A fitted model's guesses (not simulated directly)

With ML-r²SCAN, we obtain for amorphous Zr55Zn18Al17Ti10 oxide (remark: a learned potential made the glass) a dielectric constant κ (static) of 20.2.
With ML-r²SCAN, we obtain for SrZnOSe (Cmcm) (temperature: 300) an isotopically pure average lattice thermal conductivity at 300 K (r2SCAN, BTE) of 2.62 W/(m K).